Crystal  Space group  Functional  Remark  Result
amorphous B0.9Zn0.1O1.45 on GaN  -  ML-r2SCAN with hybrid band edges  a learned potential made the glass; this method failed a lab check  conduction band discontinuity (B$_{0.9}$Zn$_{0.1}$O$_{1.45}$ relative to GaN) 4.13 eV
SrReH9  P63/mmc  ML-r²SCAN  -  shear elastic modulus 21.0 GPa
CsClO4·2H2O  P-1  ML-r2SCAN and r2SCAN+rVV10  -  clamped-ion dielectric permittivity ε(∞) 2.19
cubic MnAu$_{3}$  Pm-3m  ML-r²SCAN  -  plasma frequency 5.99 eV